Estimated by a model fitted to DFT

{"formula": "orthorhombic KAs(001) on top of half-Heusler YPtSb(100)", "xc": "ML-estimated r²SCAN+rVV10", "work of separation [J/m²]": 0.92}